Properties predicted by machine learning (not simulated directly)

According to ML-r2SCAN shifted to the HSE06 gap, V4Cd3In3CoCuO20 [P21/c] has a birefringence in the long-wavelength limit of 0.10.
According to ML-r²SCAN, La2ScAl2Ag [P-4m2] has a spectral position of the reflectivity minimum of 587 nm.
At the ML-r2SCAN+rVV10 level, TaPt2Te6 [C2/m] shows a reflectivity for light of wavelength 550 nm of 45 %.
According to ML-r²SCAN, Ti6MnTe2 [P-62m] has a ρ of 6.2 g/cm³.